Surrogate-model predictions

Calculations on Fm3̄m CoSi₂(110)/P6₃/mmc GaS(0001) with ML-r²SCAN+rVV10 (remark: this method failed a lab check: work of separation) yield a work of separation W_sep of 0.4 J/m2. With ML-r²SCAN+rVV10, we obtain for Pm3̄m LuMg(110)/P4₂/nmc ZrO₂(100) (remark: this method failed a lab check: work of separation) a work of separation W_sep of 2.6 J/m2. With ML-r²SCAN+rVV10, we obtain for Pm3̄m BaSnO₃(100)/P2₁/c As₂Se₃(010) a work of separation W_sep of 0.45 J/m2. Calculations on Fd-3m HfMo2(100) on I4/mmm TiGa3(001) with ML-r²SCAN+rVV10 yield a work of separation W_sep of 4.21 J/m2. Calculations on F4̄3m ZnSe(110)/Cmm2 V₂MoO₈(010) with ML-r²SCAN+rVV10 yield a work of separation W_sep of 0.49 J/m2. Calculations on Cmcm ScGe₂(021)/I4₁md NbAs(103) with ML-r²SCAN+rVV10 yield a work of separation W_sep of 1.83 J/m2. Calculations on Fm3̄m ZrO₂(110)/P4₂/nmc HfO₂(100) with ML-r²SCAN+rVV10 yield a work of separation W_sep of 3.49 J/m2. Calculations on I4/mcm KN₃(001)/I4̄2m Cu₂CdSiTe₄(001) with ML-r²SCAN+rVV10 yield a work of separation W_sep of 0.37 J/m2.